Estimates, from a fitted model

For each compound: ML-estimated band gap [electron volts]; ML-estimated atomic volume [Å³ per atom]; ML-estimated modulus of elasticity [GPa]; ML-estimated fusion temperature [K]
BIn(BiO₃)₂ | 2.77 13.53 94 1308
RhAsS (P21/c) | 1.30 16.10 233 1635
Pb0.95Sr0.05Se | 0.30 28.9 67 1342
Cu0.59Ga0.575Ge0.315Sn0.105S2 | 2.21 20.3 72 1188
Ag₂Hg₃Ge₂S₈ | 2.03 23.1 44.2 977
NaAlGe₃Se₈ | 2.43 26.4 34.2 878
Ba₂RbAsS₅ (Cmc2₁) | 2.74 29.1 35.3 1204
CsTaN₂ (R-3m) | 2.45 20.9 83 1689
InSnBSe₃O₈ | 3.61 15.14 55 1034
Cs₆NaInPt₂Br₁₄ | 1.98 36.5 16.1 785
KV(AgS₂)₂ | 1.61 23.6 29.2 988
LaNaS₄ | 2.49 23.3 51 1122
ZrAl₂BrN₃ | 3.11 14.26 153 1926
K₄Zr₂.₉₅Hf₀.₀₅S₁₄ | 2.48 24.6 38.5 1100
Eu₃Ag₁.₈K₀.₂Sn₂Se₈ | 1.69 27.1 45.3 1185
Be₀.₂₅Hg₀.₇₅Te | 0.53 30.3 45.4 961